Estimated by a model fitted to DFT

estimated HSE06 predicts that the rhenium–strontium complex (Re_{Hf}–Sr_{Hf}) in monoclinic hafnia (space group P2_1/c, monoclinic) has a binding energy (energy released on pairing) for Fermi level at the host's own trapped hole's level of -0.55 eV.
ML-predicted HSE06 predicts that the carbon–cobalt complex (C_{Ga}–Co_{i}) in monoclinic gallium(III) oxide has a binding energy (energy released on pairing) for neutral pair from neutral constituents of 1.31 eV.
estimated HSE06 gives the tungsten–iron complex (W_{Al}–Fe_{i}) in theta-aluminum oxide a binding energy (energy released on pairing) for W_{Al}′ + Fe_{i}^{×} -> (W_{Al}–Fe_{i})′ of 1.13 eV.
ML-predicted HSE06 gives the lanthanum–nitrogen complex (La_{Ge}–N_{O}) in α-quartz germania (space group P3_121, trigonal) a binding energy (energy released on pairing) for neutral pair from neutral constituents of 1.33 eV.
estimated HSE06 gives the lutetium–sodium complex (Lu_{In}–Na_{In}) in zinc-blende indium phosphide (space group F-43m, cubic) a binding energy (energy released on pairing) for Lu_{In}^{×} + Na_{In}′′ -> (Lu_{In}–Na_{In})′′ of 0 eV.
surrogate HSE06 predicts that the boron–nickel complex (B_{Al}–Ni_{i}) in wurtzite aluminum nitride has a binding energy (energy released on pairing) for B_{Al}^{×} + Ni_{i}′ -> (B_{Al}–Ni_{i})′ of 0.94 eV.
estimated HSE06 predicts that the calcium–chlorine complex (Ca_{Ge}–Cl_{i}) in diamond-cubic germanium has a binding energy (energy released on pairing) for Fermi energy at mid-gap of 1.18 eV.
ML-estimated HSE06 gives the vacancy–manganese complex (v_{Ca}–Mn_{i}) in fluorite calcium fluoride a binding energy (energy released on pairing) for neutral pair from neutral constituents of 10.45 eV.
ML-predicted HSE06 predicts that the chlorine–vacancy complex (Cl_{P}–v_{P}) in zinc-blende gallium phosphide (space group F-43m, cubic) has a binding energy (energy released on pairing) for Cl_{P}^{•} + v_{P}′ -> (Cl_{P}–v_{P})^{×} of 1.23 eV.
ML-HSE06 predicts that the lithium–vacancy complex (Li_{Si}–v_{Si}) in beta-silicon nitride has a binding energy (energy released on pairing) for Fermi energy at the conduction band edge of -3.28 eV.
ML-estimated HSE06 predicts that the silver–copper complex (Ag_{Si}–Cu_{i}) in silicon-I has a binding energy (energy released on pairing) for neutral pair from neutral constituents of 1.23 eV.
surrogate HSE06 gives the barium–magnesium complex (Ba_{Zr}–Mg_{Zr}) in baddeleyite (zirconium dioxide) a binding energy (energy released on pairing) for neutral pair from neutral constituents of 1.62 eV.
ML-estimated HSE06 predicts that Al on Zn's site next to P on Zn's site in wurtzite ZnO (space group P63mc) has a binding energy (energy released on pairing) for Al_{Zn}^{•} + P_{Zn}^{•} -> (Al_{Zn}–P_{Zn})^{••} of -0.45 eV.
surrogate HSE06 predicts that the boron–bromine complex (B_{Ga}–Br_{N}) in wurtzite gallium nitride has a binding energy (energy released on pairing) for B_{Ga}^{×} + Br_{N}^{••} -> (B_{Ga}–Br_{N})^{••} of 1.09 eV.
estimated HSE06 gives the vacancy–lithium complex (v_{Hf}–Li_{i}) in HZO (HfZrO4) (space group Pc, monoclinic) (an ordered alloy) a binding energy (energy released on pairing) for v_{Hf}′′ + Li_{i}^{•} -> (v_{Hf}–Li_{i})′ of 2.33 eV.
surrogate HSE06 predicts that B on La's site next to interstitial La in hexagonal La2O3 (space group P-3m1) has a binding energy (energy released on pairing) for B_{La}^{×} + La_{i}^{•••} -> (B_{La}–La_{i})^{•••} of 1.36 eV.
ML-estimated HSE06 gives the niobium–silicon complex (Nb_{Be}–Si_{Be}) in wurtzite beryllium oxide a binding energy (energy released on pairing) for Nb_{Be}^{×} + Si_{Be}^{••} -> (Nb_{Be}–Si_{Be})^{••} of 0.38 eV.
ML-estimated HSE06 predicts that the arsenic–strontium complex (As_{N}–Sr_{B}) in h-boron nitride (space group P6_3/mmc, hexagonal) has a binding energy (energy released on pairing) for Fermi energy at the conduction band edge of 0.8 eV.
ML-predicted HSE06 predicts that Sc on In's site next to Te on O's site in bixbyite In2O3 (space group Ia-3) has a binding energy (energy released on pairing) for Sc_{In}^{×} + Te_{O}^{••••} -> (Sc_{In}–Te_{O})^{••••} of 0.69 eV.
ML-estimated HSE06 gives the phosphorus–cobalt complex (P_{O}–Co_{i}) in rhombohedral LAO (space group R-3c, rhombohedral) a binding energy (energy released on pairing) for P_{O}′ + Co_{i}^{••} -> (P_{O}–Co_{i})^{•} of 1.16 eV.
ML-HSE06 predicts that the cadmium–oxygen complex (Cd_{Si}–O_{i}) in 4H-silicon carbide has a binding energy (energy released on pairing) for Cd_{Si}^{×} + O_{i}^{•} -> (Cd_{Si}–O_{i})^{•} of 1.11 eV.
ML-predicted HSE06 predicts that Re on Mg's site next to interstitial K in MgO (space group Fm-3m) has a binding energy (energy released on pairing) for neutral pair from neutral constituents of 1.38 eV.
ML-HSE06 gives N on S's site next to Se on S's site in 2H-WS2 (space group P63/mmc) a binding energy (energy released on pairing) for N_{S}^{×} + Se_{S}^{×} -> (N_{S}–Se_{S})^{×} of -0.02 eV.
estimated HSE06 gives the arsenic–beryllium complex (As_{Ga}–Be_{i}) in zinc-blende gallium arsenide a binding energy (energy released on pairing) for Fermi energy at mid-gap of 0.64 eV.
surrogate HSE06 gives the oxygen–scandium complex (O_{Si}–Sc_{Si}) in hafnon (hafnium silicate) a binding energy (energy released on pairing) for O_{Si}′′′′ + Sc_{Si}′ -> (O_{Si}–Sc_{Si})′′′′′ of -0.63 eV.
surrogate HSE06 predicts that the rhenium–strontium complex (Re_{Mo}–Sr_{Mo}) in molybdenite (molybdenum disulphide) (space group P6_3/mmc, hexagonal) has a binding energy (energy released on pairing) for Re_{Mo}^{•} + Sr_{Mo}′′ -> (Re_{Mo}–Sr_{Mo})′ of 0.98 eV.
ML-estimated HSE06 predicts that Sb on Y's site next to a vacancy of Y in cubic Y2O3 (space group Ia-3) has a binding energy (energy released on pairing) for Sb_{Y}^{••} + v_{Y}^{×} -> (Sb_{Y}–v_{Y})^{••} of 0.89 eV.
surrogate HSE06 gives the lanthanum–vacancy complex (La_{Sn}–v_{O}) in romarchite (tin monoxide) a binding energy (energy released on pairing) for La_{Sn}^{•} + v_{O}^{×} -> (La_{Sn}–v_{O})^{•} of 0.48 eV.
ML-estimated HSE06 predicts that the germanium–titanium complex (Ge_{In}–Ti_{Ga}) in IGZO (InGaZnO4) (space group P2/m, monoclinic) (an ordered alloy) has a binding energy (energy released on pairing) for Ge_{In}^{•} + Ti_{Ga}^{•} -> (Ge_{In}–Ti_{Ga})^{••} of -0.25 eV.
surrogate HSE06 gives the potassium–sodium complex (K_{Si}–Na_{i}) in α-quartz silica a binding energy (energy released on pairing) for Fermi energy at mid-gap of 3.05 eV.
surrogate HSE06 gives the titanium–vacancy complex (Ti_{In}–v_{As}) in CuAu-I ordered InGaAs2 (an ordered alloy) a binding energy (energy released on pairing) for Ti_{In}^{•} + v_{As}^{•} + 2 e⁻ -> (Ti_{In}–v_{As})^{×} of -0.08 eV.